Neural-network predictions.

formula  theory  free energy of segregation to grain boundaries [eV]
H solute in Cu at 550 K  ML-r2SCAN meta-GGA  -0.21
Ni solute in Ta at 750 K  ML-r2SCAN meta-GGA  -1.31
Pd solute in W at 500 K  ML-r2SCAN meta-GGA  -1.52
S solute in Al at 850 K  ML-r2SCAN meta-GGA  -1.02
Cr solute in Cu at 600 K  ML-r2SCAN meta-GGA  -0.31
Zr solute in Ir at 700 K  ML-r2SCAN meta-GGA  -0.75
Te solute in Ni at 450 K  ML-r2SCAN meta-GGA  -0.94
Y solute in Ir at 600 K  ML-r2SCAN meta-GGA  -1.48